Q: What does ML-DFT-r2SCAN give for the tetragonal Au6 Ca1 Pd1 (1 1 4) surface (No. 139)?
A: The surface energy is 0.90 J/m2.

Q: What does ML-HSE06+SOC give for the AlxGa1−xP (x = 0.8125)/zinc selenide heterojunction, (001) orientation, at the in-plane lattice constant of Al0.5Ga0.5P (remark: this method failed a lab check)?
A: The conduction band lineup (ZnSe measured from Al0.8125Ga0.1875P) is 0.25 eV.

Q: What does ML-r²SCAN+rVV10 give for Sn3F8 (P21/c) (remark: without LO-TO splitting)?
A: The ω_max(Γ) is 584 cm⁻¹.

Task: estimate the ML-DFT-r2SCAN result for orthorhombic Cr3 Pd4 Y2 (No. 62).
Answer: plasma frequency 1.87 eV

Task: estimate the ML-r²SCAN+rVV10 result for orthorhombic Bi1 Ho1 In1 Ni1 (No. 62) (remark: 4f levels left out).
Answer: estimated electronic band gap 0.00 eV

Task: estimate the ML-r²SCAN with HSE06 band edges result for Mg_In in orthorhombic In2 Se3 (No. 44) (remark: further charges may be stable).
Answer: charge-state transition level (-/0) referenced to the VBM 0.33 eV

Task: estimate the ML model of a learned potential result for a-SbTe (atomic ratio Sb:Te = 28:72).
Answer: density ρ 6.09 g/cm³

Task: estimate the ML-DFT-r2SCAN result for La9Co2Zn3 (P-3m1).
Answer: formation energy per atom -0.10 eV/atom